Approximate values: calculated results with some random noise added.

In this work, the E_F − E_v at the interface for FePt on Ge(001) (remark: this method failed its lab check) at the approximate r²SCAN with HSE06 band edges level is about 0.28 eV.
If approximate r2SCAN is used for the copper interstitial at the interface between In0.5Al0.5P and the In0.5Ga0.5P(001) substrate (1.55×10¹⁴/cm²), the resulting ΔE (interstitial in In0.5Al0.5P interior minus main interface site) is about 0.0 eV.
The approximate PBE0 data give the (2+/+) charge transition level above the VBM for W on Hf's site next to Zr on Hf's site in monoclinic HfO2 (P21/c) as about 3.26 eV.
According to approximate r²SCAN+rVV10 with HSE06 band edges, the E_c − E_F at the interface for MoSi2(001) on a cubic GeTe(100) substrate (remark: this method failed a lab check: a barrier's change between two metals on one substrate) equals 0.0 eV.
Applied to Be on Ga's site next to Li on Ga's site in wurtzite GaN (P63mc) (remark: the host may rearrange around Be_Ga–Li_Ga(+1)), approximate HSE06 gives the complex binding energy for E_F at the VBM (isolated defects minus complex) as about 1.0 eV.
Density functional theory with approximate r2SCAN puts the energy barrier for migration along [0 1 0] for diffusion of Ga-site Zr via Ga vacancies in β-Ga2O3 (doubly negative) (remark: r2SCAN's barrier changed by -0.36 eV from the smaller supercell to the larger, so it may not be converged in the cell's size) at about 2.2 eV.
With approximate r2SCAN, the (+/0) charge transition level above the VBM for the C_N-P_Si complex in beta-Si3N4 (P63/m, no. 176) is about 0.16 eV.
The table lists the approximate HSE06 metastable (4+/3+) charge transition level above the VBM for the Mg_Hf-S_O complex in monoclinic HfO2 (P21/c, no. 14) (remark: Mg_Hf–S_O(+4) may not be converged) as 2.1 eV.
The approximate r2SCAN solute segregation energy at the strongest trapping site for Ir solute in Au at 700 K is -0.30 eV.
Checked the approximate r²SCAN with HSE06 band edges E_F − E_v at the interface for V3Si on AlSb(110) (remark: this method failed a lab check: a barrier's change between two contacts on one III–V crystal; this method failed a lab check: a barrier's change between two nitrides or other such compounds on Si or Ge) and got about 0.46 eV.
With approximate r2SCAN, the 3D migration barrier for Cr migration by the vacancy mechanism in Ni (Fm-3m, fcc, on Ni's site, paired with a vacancy of Ni) is about 0.92 eV.
Within the approximate r2SCAN approximation, the energy barrier for migration along [0 0 1] for Sb interstitial migration in β-Si3N4 (singly positive) takes the value 0.1 eV.
Approximate HSE06 + spin-orbit coupling predicts the conduction-band edge of Si0.46875Ge0.53125 above that of Si0.75Ge0.15625Sn0.09375 for the Si0.75Ge0.15625Sn0.09375–Si1−xGex (x = 0.53125) heterointerface on a (110) Si0.75Ge0.25 substrate to be about 0.1 eV.
This section concerns the C_O-Si_Hf complex in ordered Hf0.5Zr0.5O2 (Pc, no. 7, ordered alloy structure), whose metastable (4+/3+) charge transition level below the CBM in approximate HSE06 is 2.43 eV.
